{"compound": "V3Sn/BP(110)", "method": "ML-r2SCAN with HSE06 band edges", "remark": "this method failed a lab check", "n-type barrier height [eV]": 1.2}
{"compound": "Rh3Te2/AlGaN2(10-10)", "method": "ML-r2SCAN with HSE06 band edges", "remark": "this method failed a lab check", "n-type barrier height [eV]": 2.3}
{"compound": "HfNi2Si2/Si(110)", "method": "ML-r2SCAN with HSE06 band edges", "remark": "this method failed a lab check", "n-type barrier height [eV]": 0.5}
{"compound": "Pt2Te3/GaN(10-10)", "method": "ML-r2SCAN with HSE06 band edges", "remark": "this method failed a lab check", "n-type barrier height [eV]": 1.6}